Machine-learning estimates, not calculations

film of BaPd (010) on YSi (111) by surrogate r²SCAN+rVV10 => work of separation W_sep 1 J/m²